Within ML-DFT (r2SCAN), LaNiB13Pd10 (P-3m1, no. 164) is found to have an ω_p of 3.33 eV.